Output of a DFT surrogate for materials that may not exist (not calculations).

With ML-r2SCAN, we obtain for LaRh6MgGe3 (P-6m2) a bulk modulus K of 172 GPa. Calculations on SrSc2Cd3Te2S2 (F-43m) with ML-r2SCAN+rVV10 yield a bulk modulus K of 48.9 GPa.